Predictions of a model fitted to DFT for materials that may not exist.

crystal, symmetry, system, theory, result
tetragonal Ti₂Ag₂SnTe₆, I4mm, -, ML-r2SCAN+rVV10, G 22.0 GPa
rhombohedral Be₃Si₃O₆N₂, R-3m, (01-18)-oriented surface, ML-DFT-r2SCAN, E_surf 1.60 J/m2